# Neural-network predictions for known or invented materials

[an ML model of a dielectric-dependent hybrid with spin–orbit coupling] junction between sodium niobate and PbGe0.75Hf0.25O3 grown on Ba0.5Sr0.5TiO3(001) (remark: this method failed a lab check): conduction-band edge of PbHf0.25Ge0.75O3 above that of NaNbO3 = 0.54 eV
[an ML model of a dielectric-dependent hybrid with spin–orbit coupling] junction between β-Ga1.75In0.25O3 and β-In0.5Al1.5O3 grown on β-Al0.25Ga1.75O3(010) (remark: this method failed a lab check): conduction-band edge of β-Al1.5In0.5O3 above that of β-In0.25Ga1.75O3 = 1.05 eV
[an ML model of a dielectric-dependent hybrid with spin–orbit coupling] junction between PbTi0.75Hf0.25O3 and potassium tantalate grown on NaTaO3(001) (remark: this method failed a lab check): conduction-band edge of KTaO3 above that of PbHf0.25Ti0.75O3 = 0.15 eV
[an ML model of a dielectric-dependent hybrid with spin–orbit coupling] junction between β-Ga1.5In0.5O3 and β-In0.5Al0.5GaO3 grown on β-Ga2O3(−201) (remark: this method failed a lab check): conduction-band edge of β-Al0.5In0.5GaO3 above that of β-In0.5Ga1.5O3 = 0.26 eV
[an ML model of a dielectric-dependent hybrid with spin–orbit coupling] junction between β-AlGaO3 and β-In0.5Al1.5O3 grown on β-Al1.5Ga0.5O3(−201) (remark: this method failed a lab check): conduction-band edge of β-Al1.5In0.5O3 above that of β-AlGaO3 = -0.03 eV
[an ML model of a dielectric-dependent hybrid with spin–orbit coupling] junction between barium zirconate and Y0.5La0.5LuO3 grown on LaInO3(001) (remark: this method failed a lab check): conduction-band edge of La0.5Y0.5LuO3 above that of BaZrO3 = 2.07 eV
[an ML model of a dielectric-dependent hybrid with spin–orbit coupling] NaSbO3/PbZrO3 on BiInO3(001) (remark: this method failed a lab check): conduction-band edge of PbZrO3 above that of NaSbO3 = 2.11 eV
[an ML model of a dielectric-dependent hybrid with spin–orbit coupling] junction between lead metagermanate and YSc0.25Al0.75O3 grown on SrTiO3(001) (remark: this method failed a lab check): conduction-band edge of YAl0.75Sc0.25O3 above that of PbGeO3 = 3.95 eV
[an ML model of a dielectric-dependent hybrid with spin–orbit coupling] β-Al1.5In0.5O3/β-Al0.5In0.5GaO3 on β-Al2O3(010) (remark: this method failed a lab check): conduction-band edge of β-Al0.5In0.5GaO3 above that of β-Al1.5In0.5O3 = -0.97 eV
[an ML model of a dielectric-dependent hybrid with spin–orbit coupling] junction between β-Al0.25In0.5Ga1.25O3 and β-Ga1.75In0.25O3 grown on β-Ga2O3(001) (remark: this method failed a lab check): conduction-band edge of β-In0.25Ga1.75O3 above that of β-Al0.25In0.5Ga1.25O3 = 0.04 eV
[an ML model of a dielectric-dependent hybrid with spin–orbit coupling] PbZrO3/K0.5Ag0.5NbO3 on NdGaO3(001) (remark: this method failed a lab check): conduction-band edge of K0.5Ag0.5NbO3 above that of PbZrO3 = -1.19 eV
[an ML model of a dielectric-dependent hybrid with spin–orbit coupling] junction between β-Ga1.75Al0.25O3 and β-In0.5Al0.5GaO3 grown on β-Ga2O3(010) (remark: this method failed a lab check): conduction-band edge of β-Al0.5In0.5GaO3 above that of β-Al0.25Ga1.75O3 = -0.36 eV
[an ML model of a dielectric-dependent hybrid with spin–orbit coupling] junction between sodium antimonate and LaGa0.5Al0.5O3 grown on KTaO3(001) (remark: this method failed a lab check): conduction-band edge of LaAl0.5Ga0.5O3 above that of NaSbO3 = 3.22 eV
[an ML model of a dielectric-dependent hybrid with spin–orbit coupling] junction between Ba0.5Pb0.5Hf0.75Ge0.25O3 and Sr0.5Ba0.5TiO3 grown on NaNbO3(001) (remark: this method failed a lab check): conduction-band edge of Ba0.5Sr0.5TiO3 above that of Ba0.5Pb0.5Hf0.75Ge0.25O3 = -1.09 eV
[an ML model of a dielectric-dependent hybrid with spin–orbit coupling] junction between SrSn0.5Zr0.5O3 and Ag0.5K0.5NbO3 grown on PbSnO3(001) (remark: this method failed a lab check): conduction-band edge of K0.5Ag0.5NbO3 above that of SrZr0.5Sn0.5O3 = -3.11 eV
[an ML model of a dielectric-dependent hybrid with spin–orbit coupling] junction between strontium hafnate and Ag0.5K0.5TaO3 grown on BaHf0.25Ti0.75O3(001) (remark: this method failed a lab check): conduction-band edge of K0.5Ag0.5TaO3 above that of SrHfO3 = -2.22 eV
[an ML model of a dielectric-dependent hybrid with spin–orbit coupling] junction between Ag0.5K0.5TaO3 and lanthanum gallate grown on NdScO3(001) (remark: this method failed a lab check): conduction-band edge of LaGaO3 above that of K0.5Ag0.5TaO3 = 1.69 eV
[an ML model of a dielectric-dependent hybrid with spin–orbit coupling] junction between BaGe0.25Ti0.75O3 and lead hafnate grown on PbTi0.5Ge0.5O3(001) (remark: this method failed a lab check): conduction-band edge of PbHfO3 above that of BaTi0.75Ge0.25O3 = 0.51 eV
[an ML model of a dielectric-dependent hybrid with spin–orbit coupling] KNbO3/La0.5Bi0.5Al0.25In0.75O3 on LaInO3(001) (remark: this method failed a lab check): conduction-band edge of La0.5Bi0.5Al0.25In0.75O3 above that of KNbO3 = 1.56 eV
[an ML model of a dielectric-dependent hybrid with spin–orbit coupling] junction between silver tantalate and PbTi0.75Zr0.25O3 grown on SrZr0.5Hf0.5O3(001) (remark: this method failed a lab check): conduction-band edge of PbZr0.25Ti0.75O3 above that of AgTaO3 = -0.36 eV
[an ML model of a dielectric-dependent hybrid with spin–orbit coupling] LaScO3/La0.5Y0.5ScO3 on GdScO3(001) (remark: this method failed a lab check): conduction-band edge of La0.5Y0.5ScO3 above that of LaScO3 = 0.08 eV
[an ML model of a dielectric-dependent hybrid with spin–orbit coupling] junction between LaY0.75Ga0.25O3 and silver tantalate grown on LaAlO3(001) (remark: this method failed a lab check): conduction-band edge of AgTaO3 above that of LaGa0.25Y0.75O3 = -2.65 eV
[an ML model of a dielectric-dependent hybrid with spin–orbit coupling] junction between silver antimonate and sodium antimonate grown on Na0.5Ag0.5NbO3(001) (remark: this method failed a lab check): conduction-band edge of NaSbO3 above that of AgSbO3 = 0.91 eV
[an ML model of a dielectric-dependent hybrid with spin–orbit coupling] junction between β-In2O3 and β-Ga0.75Al1.25O3 grown on β-In0.5Ga1.5O3(010) (remark: this method failed a lab check): conduction-band edge of β-Al1.25Ga0.75O3 above that of β-In2O3 = 2.32 eV